Estimates, from a fitted model

For each compound: ML-estimated band gap energy [eV]; ML-estimated highest phonon frequency [cm⁻¹]
LiMn0.96Ba0.04O2, 2.1 686
NaBaAgGeS4, 2.6 422
KP5PbO9, 4.2 1163
Ge3Bi4S6O6, 2.0 670
NaYCdTe3, 1.8 183
Ba2As1.3Bi0.7Se5 (P21), 1.2 256
CsDyCd5Te5Se2, 1.6 207
Cs2Te3, 1.0 168
Tl8GeS6, 1.5 335
Sn0.15Ca0.85S, 3.0 290
Na2Cd3Ge2S8, 2.9 416
K3Ga2.1In0.9Ge7Se20, 2.3 329
Sr3ZnON2, 1.7 682
SiW2O6, 1.2 929
W0.7Ru0.3S2, 1.0 471
NaBi(PS3)2, 2.0 566
PtSSe, 0.9 325
VDy0.5Tm1.5P2O2 (R-3, No. 148), 0.28 586
Li2PtS2, 1.6 417
Eu2Hf2O7, 3.4 733
Eu0.94C0.06Cl2, 3.5 294
TiSe0.6Te0.4O, 0.28 595
Rb2Ge5Ca2.25Cu0.75O14, 3.3 944
Ag2CdSnS4, 1.8 347
Sn0.09Ge0.91O2, 4.4 914
La0.97Fe0.03PO4, 5.6 1104
Rb2PdSe8, 1.5 285
Ba3YbRhO6, 2.2 604
Cd2(TeO4)(OH)2, 3.3 2015
Ga2GeLi2Te6, 1.1 346
GdYbSe3, 1.3 203
Ga7As4, 0.9 273